Rough figures, taken from calculations and perturbed at random.

Using approximate DFT-HSE06, we find that the (1−/0) CTL below the CBM for N on B's site next to N on B's site in h-BN (P63/mmc) (remark: the host may rearrange around N_B–N_B(-1)) is 0.85 eV.
Entry for a N-on-O substitution next to a H interstitial (N$_{\mathrm{O}}$–H$_{\mathrm{i}}$) in rock salt magnesium oxide: approximate DFT-HSE06 (0/1+) CTL below the CBM = 5.6 eV.
The approximate DFT-HSE06 data give the (0/1+) CTL below the CBM for a N-on-O antisite next to a N-on-O antisite (N$_{\mathrm{O}}$–N$_{\mathrm{O}}$) in sinoite (disilicon dinitride oxide) as about 5.14 eV.
Method: approximate DFT-HSE06; property: (1+/2+) CTL below the CBM; structure: a Mn-on-Ga substitution next to a H interstitial (Mn$_{\mathrm{Ga}}$–H$_{\mathrm{i}}$) in hexagonal gallium nitride; value: about 2.9 eV.
The short answer is that the approximate DFT-HSE06 (1−/0) CTL below the CBM for a S-on-C substitution next to a missing Si atom (S$_{\mathrm{C}}$–v$_{\mathrm{Si}}$) in 4H-silicon carbide (remark: S_C–v_Si can rearrange into a lower defect) is 0.8 eV.
